Surrogate-model predictions

{"compound": "silicon", "system": "Ge on Si's site next to Pd on Si's site", "method": "ML-HSE06", "charge-conserving binding energy for Ge_Si(0) + Pd_Si(+1) → Ge_Si–Pd_Si(+1) [eV]": 0.07}
{"compound": "4H-SiC", "system": "nearest-neighbor pair of a lithium interstitial and a vacant silicon site", "method": "ML-predicted HSE06", "binding energy (Fermi level at the valence band's top) [eV]": 1.35}
{"compound": "polar orthorhombic HfO2", "system": "Sc on Hf's site next to interstitial Be", "method": "ML-predicted HSE06", "defect-pair binding energy for Sc_Hf(0) + Be_i(+2) → Sc_Hf–Be_i(+2) [eV]": 0.35}
{"compound": "α-Al2O3", "system": "Sn substituting for Al paired with an empty Al lattice site at nearest-neighbour distance", "method": "ML-estimated HSE06", "pair binding energy at total charge +1 [eV]": 0.79}